Estimated by a model fitted to DFT

Q: What does ML-predicted r2SCAN+rVV10 give for the NbGe$_{2}$(0001)/hexagonal Co(0001) interface?
A: The work of separation is 3.76 J/m².

Task: estimate the ML-predicted r2SCAN+rVV10 result for the ZnSe(110)/Rb$_{2}$S(110) interface.
Answer: work of separation 0.62 J/m²

Task: estimate the ML-predicted r2SCAN+rVV10 result for the HfTe$_{3}$(001)/ZrPtGe(100) interface.
Answer: work of separation 2.29 J/m²

Q: What does ML-predicted r2SCAN+rVV10 give for P4/mbm Hf3Si2(100) on Pnma Ni2Si(100)?
A: The work of separation is 5.05 J/m².

Q: What does ML-predicted r2SCAN+rVV10 give for the interface between NiAl(110) and HfSi(111) (FeB structure) (remark: this method has passed no lab check, and failed one on pairs that react)?
A: The work of separation is 2.85 J/m².

Task: estimate the ML-predicted r2SCAN+rVV10 result for the Ta$_{2}$AlC(0001)/NaN$_{3}$(11-20) interface (remark: this method failed a lab check: work of separation).
Answer: work of separation 0.82 J/m²

Task: estimate the ML-predicted r2SCAN+rVV10 result for the W$_{2}$C(101)/TiRu(100) interface.
Answer: work of separation 5.69 J/m²

Task: estimate the ML-predicted r2SCAN+rVV10 result for P63/mmc NiSb(10-10) on I4/mcm Fe2B(001).
Answer: work of separation 2.66 J/m²

Q: What does ML-predicted r2SCAN+rVV10 give for C2/m Sr2Ru3O10(10-1) on P21/m ZrSe3(001) (remark: this method failed a lab check: work of separation)?
A: The work of separation is 0.44 J/m².

Task: estimate the ML-predicted r2SCAN+rVV10 result for Pm-3n Nb3Te(111) on P-3m1 Er2O2Se(0001) (remark: this method failed a lab check: work of separation).
Answer: work of separation 2.03 J/m²

Q: What does ML-predicted r2SCAN+rVV10 give for Pnma TiSi(110) on Fm-3m SnF3(110) (remark: this method failed a lab check: work of separation)?
A: The work of separation is 1.52 J/m².

Task: estimate the ML-predicted r2SCAN+rVV10 result for the Ti$_{3}$B$_{4}$(001)/Mg(0001) interface.
Answer: work of separation 1.88 J/m²

Q: What does ML-predicted r2SCAN+rVV10 give for Pbcn Mo2C(111) on Im-3m Ta(110)?
A: The work of separation is 4.62 J/m².

Q: What does ML-predicted r2SCAN+rVV10 give for the interface between Ta(110) and VN(110) (rock salt structure) (remark: this method has passed no lab check, and failed one on pairs that react)?
A: The work of separation is 4.71 J/m².

Q: What does ML-predicted r2SCAN+rVV10 give for the PbTe(111)/Pr$_{2}$O$_{2}$Te(101) interface?
A: The work of separation is 0.58 J/m².

Q: What does ML-predicted r2SCAN+rVV10 give for the ScS(100)/Zn$_{3}$P$_{2}$(001) interface (remark: this method failed a lab check: work of separation)?
A: The work of separation is 0.5 J/m².